Calculated results with some random noise added

monoclinic HfO2 in P21/c, complex of substitutional Zr on the Hf sublattice and interstitial Cu / approximate HSE06 / complex binding energy, Zr_Hf(0) + Cu_i(+1) → Zr_Hf–Cu_i(+1): -0.24 eV